Properties predicted by machine learning for materials that may not exist (not calculations).

Formula  Symmetry  Functional  Highest LO phonon frequency at Γ [cm-1]
rhombohedral (CH6N3)(BiF4)  R3m  ML-r2SCAN+rVV10  3642
trigonal ZrSnSiO6  P-31c  ML-r2SCAN+rVV10  840
AlVS4  P3121  ML-DFT-r2SCAN  545
orthorhombic Be5Al2CdTe9  Cmc21  ML-r2SCAN+rVV10  496
monoclinic RbAu(IO3)4  C2  ML-DFT-r2SCAN  856
tetragonal Na4UO2(PO4)2  P42/nmc  ML-DFT-r2SCAN  1201
Na5Nd4Si4O16H  I-4  ML-DFT-r2SCAN  1451
trigonal SmAg2ScO4  P-3m1  ML-DFT-r2SCAN  668